Machine-learning estimates, not calculations

## Fm-3m YSb(100) on Pnnm PtO2(110)
estimated r²SCAN+rVV10 results
remark: this method failed a lab check: work of separation
work of separation: 2.53 J/m²

## cubic RuAl(110) covered by P-Ti3AlC(100)
estimated r²SCAN+rVV10 results
work of separation: 4.27 J/m²

## tetragonal SnO(001) covered by L12 ThRh3(100)
estimated r²SCAN+rVV10 results
remark: this method failed a lab check: work of separation
work of separation: 2.36 J/m²

## orthorhombic CaCl2(100) covered by monoclinic BiSe2(10-1)
estimated r²SCAN+rVV10 results
work of separation: 0.44 J/m²

## orthorhombic Ca2Ga2O5(110) covered by CsCl-type HoMg(100)
estimated r²SCAN+rVV10 results
remark: this method failed a lab check: work of separation
work of separation: 2.38 J/m²

## monoclinic As2Te3(001) covered by tetragonal BaO2(001)
estimated r²SCAN+rVV10 results
work of separation: 0.5 J/m²

## Cmce Ga(100) on P63/mmc Co(10-11)
estimated r²SCAN+rVV10 results
work of separation: 3.48 J/m²

## antifluorite Ir2P(110) covered by face-centered cubic Pt(100)
estimated r²SCAN+rVV10 results
work of separation: 4.22 J/m²

## Pm-3m Cu3Au(110) on F-43m BN(110)
estimated r²SCAN+rVV10 results
remark: this method failed a lab check: work of separation
work of separation: 1.72 J/m²

## cubic CdTe(110) covered by cubic RuSi(110)
estimated r²SCAN+rVV10 results
work of separation: 1.41 J/m²

## orthorhombic Ir3Si4(100) covered by orthorhombic VB(010)
estimated r²SCAN+rVV10 results
work of separation: 4.71 J/m²

## trigonal BaMg2P2(0001) covered by tetragonal Tb2O2Te(103)
estimated r²SCAN+rVV10 results
work of separation: 0.93 J/m²

## TiAl(101) deposited on NbB(111) (CrB structure)
estimated r²SCAN+rVV10 results
remark: this method has passed no lab check, and failed one on pairs that react
work of separation: 3.97 J/m²

## lorándite TlAsS2(001) covered by α-Li3N(11-20)
estimated r²SCAN+rVV10 results
work of separation: 1.25 J/m²

## high-temperature BaSiO3(001) covered by rutile-type IrO2(100)
estimated r²SCAN+rVV10 results
remark: this method failed a lab check: work of separation
work of separation: 1.33 J/m²

## rhombohedral LiCoO2(0001) covered by trigonal AlPO4(0001)
estimated r²SCAN+rVV10 results
work of separation: 2.37 J/m²

## P63/mmc Zr(0001) on Pnma CaSnO3(100)
estimated r²SCAN+rVV10 results
remark: this method failed a lab check: work of separation
work of separation: 4.24 J/m²

## CsCl-type VTc(110) covered by tetragonal Ta3B2(100)
estimated r²SCAN+rVV10 results
work of separation: 5.27 J/m²

## orthorhombic BiInO3(010) covered by orthorhombic RuSb2(010)
estimated r²SCAN+rVV10 results
work of separation: 1.12 J/m²

## B1 MgO(100) covered by cubic SrMg(100)
estimated r²SCAN+rVV10 results
remark: this method failed a lab check: work of separation
work of separation: 0.63 J/m²

## Pnma GeSe(100) on Fm-3m Mg2Si(111)
estimated r²SCAN+rVV10 results
work of separation: 0.66 J/m²

## hexagonal HfB2(0001) covered by B2 TmTl(111)
estimated r²SCAN+rVV10 results
work of separation: 3.67 J/m²

## Cu3Au-type HfIr3(100) covered by orthorhombic MoP2(111)
estimated r²SCAN+rVV10 results
work of separation: 4.44 J/m²

## B1 CdO(100) covered by orthorhombic Cs2P3(111)
estimated r²SCAN+rVV10 results
work of separation: 0.42 J/m²